Predictions of a model fitted to DFT for materials that may not exist

When the Na2HgO2(110)/LiAlSi(110) heterojunction is calculated with ML-r2SCAN+rVV10 with HSE06 band edges, the conduction offset (film less substrate) is -0.17 eV. When the SiC(111)A (F-43m)/AlNbO4(001) heterojunction is calculated with ML-r2SCAN+rVV10 with HSE06 band edges, the conduction offset (film less substrate) is 0.05 eV. We ran ML-DFT (r2SCAN) on Zr6SnO2F22 in P6_3mc (at 300 K) and found that its lattice thermal conductivity (c) is 1.13 W/(m K). When Mo5Ge3(100) grown on TaN(10-10) (P-6m2), fit 4 is calculated with ML-r2SCAN+rVV10, the contact potential is -1.26 eV.